Estimated by a model fitted to DFT

crystal & method & interface separation energy [J/m²] \\
\hline
Pmmn Ag3Sn(100) on P4/mbm Mo3B2(100) & ML-predicted r2SCAN+rVV10 & 2.75 \\